Rough figures, taken from calculations and perturbed at random

When Ga at a site normally held by Si and a single N atom replacing C on neighbouring sites in 4H-SiC (space group P63mc) is calculated with approximate HSE06, the binding energy for E_F pinned at the conduction band's bottom is 0.9 eV.
We ran approximate HSE06 on a vacancy on the Ca sublattice with a vacancy on the Ca sublattice as its nearest neighbour in fluorite CaF2 (remark: v_Ca–v_Ca(-4) may not be converged) and found that its binding energy (positive if they attract) (v_Ca(-2) + v_Ca(-2) → v_Ca–v_Ca(-4)) is -2.4 eV.
We ran approximate HSE06 on sodium replacing a magnesium atom paired with the oxygen vacancy in rock-salt MgO and found that its +1/0 level relative to the VBM is 3.14 eV.
We ran approximate HSE06 on Sn_Ga with a neighbouring V_Ga [-2] in GaN (space group P63mc) (wurtzite) and found that its migration enthalpy (within the (0 0 1) plane) is 2.19 eV.